Machine-learning estimates, not calculations

According to estimated r²SCAN, S migration by the interstitial mechanism in YF3 (Pnma) (orthorhombic, charge +2) has a migration barrier of 1.25 eV. At the ML-estimated r²SCAN level, Fe migration by the interstitial mechanism in LaAlO3 (R-3c) (rhombohedral, charge 0) shows a migration barrier of 1.28 eV. At the ML-estimated HSE level, B on Al's site next to interstitial C in wurtzite AlN (P63mc) (remark: shallow levels aren't counted) shows a transition level below conduction band (+4/+2) of 4.99 eV. At the estimated r²SCAN level, interstitial P diffusion in tetragonal hafnium(IV) silicate (HfSiO₄) (I4₁/amd) (zircon-type, 1+ charge state) shows a migration barrier of 1.11 eV. According to estimated HSE, the Ni–Pt complex (Niᵢ–Pt(Si)) in c-elemental silicon (remark: shallow levels aren't counted) has a transition level above valence band (+1/0) of 0.25 eV. According to ML-predicted HSE, the O–Cl complex (O(S)–Cl(S)) in 2H-moly disulfide (P6₃/mmc) has a binding energy (positive if they attract) (Cl_S(+1) + O_S(0) → Cl_S–O_S(+1)) of 0.16 eV. At the surrogate HSE level, the Mo–C complex (Mo(Ga)–C(O)) in beta-gallium sesquioxide (C2/m) (remark: shallow levels aren't counted) shows a transition level above valence band (+2/+1) of 2.09 eV. At the ML-estimated HSE level, the Ga–F complex (Ga(P)–F(P)) in zinc-blende indium monophosphide shows a binding energy (positive if they attract) (Fermi level at mid-gap) of 0.97 eV. At the ML-estimated HSE level, Ga on Be's site next to P on Be's site in wurtzite BeO (P63mc) shows a binding energy (positive if they attract) (Ga_Be(-1) + P_Be(-1) → Ga_Be–P_Be(-2)) of 1.14 eV. According to ML-estimated HSE, As on O's site next to interstitial Mn in theta-Al2O3 (C2/m) has a binding energy (positive if they attract) (As_O(-1) + Mn_i(+1) → As_O–Mn_i(0)) of 1.4 eV. According to ML-HSE, interstitial S diffusion in tetragonal zirconium(IV) silicate (ZrSiO₄) (I4₁/amd) (zircon-type, 2+ charge state) has a migration barrier of 1.37 eV. According to ML-estimated HSE, the Ge–Ca complex (Ge(W)–Ca(W)) in 2H-tungsten(IV) selenide has a binding energy (positive if they attract) (Ca_W(-1) + Ge_W(-1) → Ca_W–Ge_W(-2)) of 0.33 eV. According to ML-HSE, the Cu–S complex (Cuᵢ–S(O)) in monoclinic hafnium zirconate (HfZrO₄) (Pc) (an ordered alloy) has a binding energy (positive if they attract) (between neutral defects) of 0.65 eV. At the surrogate HSE level, Re on Si's site next to interstitial Li in alpha-quartz SiO2 (P3221) shows a binding energy (positive if they attract) (Re_Si(0) + Li_i(-1) → Re_Si–Li_i(-1)) of 2.03 eV. At the ML-HSE level, Mn on W's site next to interstitial Co in 2H-WS2 (P63/mmc) (remark: shallow levels aren't counted) shows a transition level above valence band (+1/0) of 0.34 eV. According to surrogate HSE, Lu on Hf's site next to Sr on Hf's site in HfO2 (Pca21) has a binding energy (positive if they attract) (Lu_Hf(-1) + Sr_Hf(0) → Lu_Hf–Sr_Hf(-1)) of 0.22 eV.